Estimated by a model fitted to DFT

| compound | functional | remark | separation work [J m-2] |
|---|---|---|---|
| P63/mmc Li3P(0001) on Pnma ThS2(001) | ML-estimated r2SCAN+rVV10 | - | 1.21 |
| P63/mcm Ti5Si3(10-10) on Cmcm NiB(010) | ML-estimated r2SCAN+rVV10 | - | 4.04 |
| Nd$_{2}$O$_{3}$(0001)/ZnSiAs$_{2}$(110) junction | ML-estimated r2SCAN+rVV10 | - | 0.99 |
| P-6m2 ZrTe(11-20) on P-3m1 CaMg2As2(10-11) | ML-estimated r2SCAN+rVV10 | this method failed a lab check: work of separation | 0.83 |